Learned estimates of DFT results for real and hypothetical materials:

BaCaHfO4 (I4mm) was studied in ML-r2SCAN with spin–orbit coupling, where its r2SCAN gap with the coupling equals 4.0 eV.
Within ML-r2SCAN with spin–orbit coupling, SrBaPH (R-3m) is found to have a r2SCAN gap with the coupling of 1.7 eV.
Within ML-r2SCAN with spin–orbit coupling, Na3InF6 (P2_1/c) is found to have a r2SCAN gap with the coupling of 6.3 eV.
Within ML-r2SCAN with spin–orbit coupling, Mg2AlTaN4 (I-42m) is found to have a r2SCAN gap with the coupling of 2.9 eV.
Within ML-r2SCAN with spin–orbit coupling, PtI2Br2 (Cmmm) is found to have a r2SCAN gap with the coupling of 0.3 eV.
CdGa12H12 (C2/c) was studied in ML-r2SCAN with spin–orbit coupling, where its r2SCAN gap with the coupling equals 1.7 eV.
Within ML-r2SCAN with spin–orbit coupling, ZrAuLi (F-43m) is found to have a r2SCAN gap with the coupling of 0.3 eV.
KSrLiS4O15 (C2/c) was studied in ML-r2SCAN with spin–orbit coupling, where its r2SCAN gap with the coupling equals 6.0 eV.
Within ML-r2SCAN with spin–orbit coupling, CsLaSiS4 (P21) is found to have a r2SCAN gap with the coupling of 3.2 eV.
Rb2KBiCl6 (P2_1/c) was studied in ML-r2SCAN with spin–orbit coupling, where its r2SCAN gap with the coupling equals 3.5 eV.
WN2 (P6_3/mmc) was studied in ML-r2SCAN with spin–orbit coupling, where its r2SCAN gap with the coupling equals 1.1 eV.
Si12H10I2O7S2Zn2 (P-1) was studied in ML-r2SCAN with spin–orbit coupling, where its r2SCAN gap with the coupling equals 2.8 eV.
Within ML-r2SCAN with spin–orbit coupling, Ba2LuS3Cl (P4/nmm) is found to have a r2SCAN gap with the coupling of 2.6 eV.
Within ML-r2SCAN with spin–orbit coupling, SnOBr2 (F222) is found to have a r2SCAN gap with the coupling of 2.3 eV.
Within ML-r2SCAN with spin–orbit coupling, Rb4EuI6 (R-3c) is found to have a r2SCAN gap with the coupling of 1.4 eV.
Sn5H7O2Ag (Iba2) was studied in ML-r2SCAN with spin–orbit coupling, where its r2SCAN gap with the coupling equals 1.7 eV.
SrCaSn2Te4 (P2/m) was studied in ML-r2SCAN with spin–orbit coupling, where its r2SCAN gap with the coupling equals 1.1 eV.
Within ML-r2SCAN with spin–orbit coupling, Cd2Sn2AsP3 (C2) is found to have a r2SCAN gap with the coupling of 0.5 eV.
K3RbOCl2 (Immm) was studied in ML-r2SCAN with spin–orbit coupling, where its r2SCAN gap with the coupling equals 1.4 eV.
C16H13FO3S (P-1) was studied in ML-r2SCAN with spin–orbit coupling, where its r2SCAN gap with the coupling equals 3.5 eV.
Within ML-r2SCAN with spin–orbit coupling, Tl2TeO3 (P21/c) is found to have a r2SCAN gap with the coupling of 2.5 eV.
Within ML-r2SCAN with spin–orbit coupling, Sn2RhF7 (P21/c) is found to have a r2SCAN gap with the coupling of 2.2 eV.
AgPtF6 (C2/m) was studied in ML-r2SCAN with spin–orbit coupling, where its r2SCAN gap with the coupling equals 0.3 eV.
Rb2Sn2Sb2S3O3 (P-1) was studied in ML-r2SCAN with spin–orbit coupling, where its r2SCAN gap with the coupling equals 1.9 eV.